Machine-learning estimates, not calculations

estimated HSE06 run on alpha-Al2O3 in R-3c, F_O-Mn_Al pair finished: defect-pair binding energy for F_O(-1) + Mn_Al(-2) → F_O–Mn_Al(-3) = 1.21 eV
surrogate HSE06 run on monoclinic ZrO2 in P21/c, Ag_Zr-Ti_Zr pair finished: binding energy when E_F lies at the host's own trapped hole's level = 0.12 eV
estimated HSE06 run on bulk 2H-MoS2, Nb substituting for Mo with a single Li atom replacing Mo as its nearest neighbour (remark: shallow levels aren't counted) finished: -2/-3 level relative to the VBM = 1.13 eV
estimated HSE06 run on wurtzite AlN, zinc at an aluminum site beside lutetium on the aluminum site finished: energy released by the reaction Lu_Al(0) + Zn_Al(-1) → Lu_Al–Zn_Al(-1) = 0.05 eV
surrogate r2SCAN run on SiGe in F-43m, -1 state of I_i, ordered zinc-blende finished: long-range migration barrier = 1.4 eV
surrogate HSE06 run on hexagonal BN, N on B's site next to interstitial F finished: pair binding energy for a Fermi level at mid-gap = 2.15 eV
ML-estimated hybrid DFT (HSE06) run on 4H-SiC in P63mc, vanadium-for-C substitution adjacent to a S-for-C substitution (remark: shallow levels aren't counted) finished: E(+2/+1) - E_VBM = 1.74 eV
ML-HSE06 run on rhombohedral LaAlO3, Li on Al's site next to interstitial Cr (remark: shallow levels aren't counted) finished: ε(+3/+2) referenced to the valence band edge = 0.31 eV
ML-estimated HSE06 run on monoclinic HfO2, B on Hf's site next to Si on Hf's site finished: binding energy for B_Hf(-2) + Si_Hf(-2) → B_Hf–Si_Hf(-4) = 0.15 eV
estimated HSE06 run on wurtzite GaN in P63mc, As_Ga substitution paired with Ti on the Ga site finished: complex binding energy for total charge 0 = 0.44 eV
ML-predicted r2SCAN run on GaAs in F-43m, Ag migration by the interstitial mechanism, zinc-blende, charge +2 finished: migration enthalpy = 0.46 eV
ML-estimated r2SCAN run on Cu2O in Pn-3m, diffusing Ge interstitials with charge +4, cuprite finished: diffusion barrier = 0.89 eV
ML-predicted HSE06 run on Hf0.5Zr0.5O2 in hafnia's polar orthorhombic form, with Hf and Zr in alternate (001) planes, Sc-on-Hf substitution and one Ga atom in place of a host Zr atom side by side finished: fixed-charge binding energy (q = +1) = 0.83 eV
ML-predicted HSE06 run on 2H-WS2 in P63/mmc, Na_W substitutional defect in the first coordination shell of Ge substituting for W (remark: shallow levels aren't counted) finished: charge transition level (-1/-2) below the conduction band minimum = 0.9 eV
ML-HSE06 run on orthorhombic Si2N2O, 1NN complex of Na occupying one Si site with one As atom in place of a host O atom finished: binding energy (Fermi level at the valence band's top) = 5.89 eV
estimated HSE06 run on beta-Si3N4 in P63/m, manganese atom at an interstitial site beside selenium replacing a nitrogen atom finished: neutral-state association energy = 1.13 eV
estimated HSE06 run on bulk 2H-WSe2, complex of lanthanum replacing a tungsten atom and niobium substituting for tungsten finished: binding energy (positive if they attract) (La_W(0) + Nb_W(-1) → La_W–Nb_W(-1)) = 0.16 eV
ML-predicted HSE06 run on hexagonal La2O3, complex of interstitial Mn and an extra, interstitial O atom finished: binding energy (positive if they attract) (Mn_i(+5) + O_i(0) → Mn_i–O_i(+5)) = 0.26 eV
ML-estimated HSE06 run on InGaZnO4 in P2/m, As_Ga substitutional defect and Si on the Zn sublattice on neighbouring sites, an ordered alloy finished: neutral-state association energy = 0.2 eV
ML-HSE06 run on zinc-blende GaSb, bromine in place of one antimony atom paired with an extra, interstitial manganese atom finished: binding energy (positive if they attract) (Br_Sb(0) + Mn_i(0) → Br_Sb–Mn_i(0)) = 0.58 eV
estimated r²SCAN run on BeO in P63mc, vanadium migration by the interstitial mechanism, wurtzite, charge +5 finished: migration barrier = 2.78 eV
surrogate HSE06 run on Ga2O3, mobile interstitial W carrying total charge +2, β-phase finished: migration enthalpy = 1.45 eV
estimated HSE06 run on cubic Y2O3 in Ia-3, Hf substituting for Y as a nearest neighbour of C on the O sublattice finished: binding energy (Fermi level at mid-gap) = 0.23 eV
surrogate HSE06 run on bixbyite Sc2O3, Al on Sc's site next to interstitial Na (remark: shallow levels aren't counted) finished: thermodynamic charge transition level (+1/0) from the valence band = 5.3 eV
ML-estimated HSE06 run on zinc-blende ZnS, I_S-O_i pair (remark: shallow levels aren't counted) finished: +1/-1 level below the conduction band minimum = 1.99 eV
ML-HSE06 run on wurtzite ZnO, La substituting for Zn paired with a N_O substitution finished: fixed-charge binding energy (q = 0) = 0.64 eV
ML-predicted HSE06 run on ZnTe in F-43m, Ga on Te's site next to interstitial N finished: binding energy (positive if they attract) (Ga_Te(-1) + N_i(-1) → Ga_Te–N_i(-2)) = 0.02 eV
ML-predicted HSE06 run on rutile SnO2 in P42/mnm, C at a site normally held by O paired with N at a site normally held by O at nearest-neighbour distance finished: binding energy evaluated at the valence band's top = -1.69 eV
ML-estimated HSE06 run on zinc-blende GaP, interstitial potassium beside an O_P substitution (remark: shallow levels aren't counted) finished: ε(+2/0) above the valence band maximum = 0.87 eV
ML-estimated HSE06 run on α-quartz SiO2, hafnium substituting for silicon paired with yttrium on the silicon site finished: pair binding energy (Hf_Si(0) + Y_Si(-1) → Hf_Si–Y_Si(-1)) = -0.07 eV
ML-estimated HSE06 run on CuAu-I ordered InGaAs2 in P-4m2, first-neighbour pair formed by Zn occupying one In site and substitutional Al on the Ga site, an ordered alloy finished: equilibrium binding energy at mid-gap = -0.02 eV
estimated r2SCAN run on Y3Al5O12, interstitial C atom in the 0 charge state, garnet finished: activation energy for migration = 1.38 eV